compound & symmetry & method & volume-normalized absorption cross section of a small nanosphere in water (700–1350 nm) [μm²/μm³] \\
\hline
LuRh & Pm-3m & ML-r2SCAN meta-GGA & 5.43 \\